formula, symmetry, functional, result
NaAcMgBr₆, "P-31c, No. 163", ML-r2SCAN+rVV10 shifted to the HSE06 gap, threshold energy for direct absorption of 1 per micrometer 5.74 eV
I4mm BaSrTi₂O₆ (100) [perovskite (110)] covered by Immm RbO (011), -, ML-r2SCAN+rVV10, interface dipole potential -2.22 eV
BaLa₃Fe₃TiO₁₂, "R3, No. 146", ML-r2SCAN+U, equivalent Debye temperature for the first phonon frequency moment 589 K
barium nitride, "Ia-3, No. 206", ML-r2SCANh, predicted E_g^SOC 0.98 eV